Crystal, Space group, Case, Method, Remark, E_c − ε(0/−1) [eV]
BaSe3, P-421m, N on Se's site, ML-r2SCAN+rVV10 with HSE06 band edges, further charges may be stable, 0.71